# Output of a DFT surrogate for known or invented materials

According to ML-r²SCAN+U, rhombohedral LaMoO3 in R-3c has a formation energy of -2.9 eV/atom. According to ML-r2SCAN, Y3FePd3Si2 in P-62m has a formation energy of -0.8 eV/atom. According to ML-r2SCAN, cubic Ca3Ga4Tc6O21 in F-43m has a formation energy of -2.1 eV/atom. At the ML-r2SCAN level, Na2Ta5C6 in R-3m shows a formation energy of -0.4 eV/atom.